| Compound | Symmetry | System | Theory | IP [eV] |
|---|---|---|---|---|
| FeGe₂O₄(110) surface | #91 | - | ML-r²SCAN+U | 5.18 |
| TiP₄CSO₁₁(110) surface | #115 | - | ML-r²SCAN+D4 | 6.97 |
| NaSr2AlP3 | C2/m | (10-1) surface | ML-r2SCAN | 2.88 |
| calcium selenite(0001) surface | #160 | - | ML-r2SCAN | 5.59 |
| Ba3Y2UO9 | P-3m1 | (01-13) surface | ML-r2SCAN | 4.68 |
| FeWO3F2 | Cmcm | (111) surface | ML-r²SCAN+U | 5.75 |
| sodium orthovanadate(010) surface | #31 | - | ML-r2SCAN | 5.13 |
| In2WN4 | P31 | (11-20) surface | ML-r²SCAN+rVV10 | 5.35 |